Surrogate-model predictions for known or invented materials (not calculations):

With ML-HSE06+D3, we obtain for Ga3SeTe2 (C2/m) an estimated band gap of 1.54 eV.
Calculations on KSi2VCl8 (P-1) with ML-hybrid DFT (HSE06) yield an estimated band gap of 2.41 eV.
Calculations on YBiOSe2 (P4/nmm) with ML-hybrid DFT (HSE06) yield an estimated band gap of 0.91 eV.
With ML-hybrid DFT (HSE06), we obtain for BaAlInSiF8 (P-1) an estimated band gap of 4.31 eV.